ML estimates for real and hypothetical materials:

When Sr2Ca3ZnGe4 (P-4m2) is calculated with ML-DFT-r2SCAN, the interband ε2 (1 eV) is 9.7.